Surrogate-model predictions for materials that may not exist (not first-principles results).

Calculations on a S vacancy in wurtzite-kesterite Cu2ZnSiS4 (at the chemical potential limit most favorable to the defect) with ML-r2SCAN with HSE06 band edges (remark: further charges may be stable) yield a formation energy (EF = Eg/2) of 2.12 eV.

With ML-r2SCAN+U+rVV10 and HSE06, we obtain for NH4B(HCO2)Cl2 [C2/c] a static relative permittivity of 4.42.

Calculations on an Y(0001) coating on HfSiO4(101) with ML-r2SCAN+rVV10 with HSE06 band edges yield an n-type barrier height of 2.28 eV.

With ML-r2SCAN meta-GGA, we obtain for a RhGe contact on Si(111), with Au segregation an energy per unit interface area of 0.31 J/m2.